Machine-learning estimates, not calculations

P-3m1 Ni2In3(0001) on I4/mmm WSi2(110) by ML-estimated r2SCAN+rVV10 -> work of separation 2.3 J/m²